{"formula": "interface of Ge0.96875Sn0.03125 with Al0.875Ga0.125P, (110) orientation, at the in-plane lattice constant of GaAs0.25P0.75", "xc": "ML-HSE06 + SOC", "remark": "this method failed a lab check", "valence band offset (Ge0.96875Sn0.03125 relative to Al0.875Ga0.125P) [eV]": 1.93}
{"formula": "GaP/In0.75Al0.25As0.375P0.625 on GaAs(001)", "xc": "ML-HSE06 + SOC", "remark": "this method failed a lab check", "valence band offset (GaP relative to In0.75Al0.25As0.375P0.625) [eV]": -0.05}
{"formula": "interface of In0.25Al0.75Sb with Al0.8125Ga0.1875As0.125Sb0.875, (001) orientation, at the in-plane lattice constant of InAs", "xc": "ML-HSE06 + SOC", "remark": "this method failed a lab check", "valence band offset (In0.25Al0.75Sb relative to Al0.8125Ga0.1875As0.125Sb0.875) [eV]": 0.19}
{"formula": "Si0.09375Ge0.90625/Si0.96875Sn0.03125 on Si(001)", "xc": "ML-HSE06 + SOC", "remark": "this method failed a lab check", "valence band offset (Si0.09375Ge0.90625 relative to Si0.96875Sn0.03125) [eV]": 0.83}
{"formula": "interface of In0.5Ga0.5P with Zn0.75Cd0.25Se, (001) orientation, at the in-plane lattice constant of GaAs", "xc": "ML-HSE06 + SOC", "remark": "this method failed a lab check", "valence band offset (In0.5Ga0.5P relative to Zn0.75Cd0.25Se) [eV]": 0.31}
{"formula": "interface of Ge with In0.4375Ga0.5625P, (001) orientation, at the in-plane lattice constant of GaAs", "xc": "ML-HSE06 + SOC", "remark": "this method failed a lab check", "valence band offset (Ge relative to In0.4375Ga0.5625P) [eV]": 0.98}
{"formula": "interface of In0.125Al0.8125Ga0.0625As0.0625P0.9375 with Ge, (001) orientation, at the in-plane lattice constant of GaP", "xc": "ML-HSE06 + SOC", "remark": "this method failed a lab check", "valence band offset (In0.125Al0.8125Ga0.0625As0.0625P0.9375 relative to Ge) [eV]": -1.66}
{"formula": "interface of Zn0.125Cd0.875S0.75Te0.25 with CdS, (001) orientation, at the in-plane lattice constant of Al0.8125Ga0.1875P", "xc": "ML-HSE06 + SOC", "remark": "this method failed a lab check", "valence band offset (Zn0.125Cd0.875S0.75Te0.25 relative to CdS) [eV]": 0.85}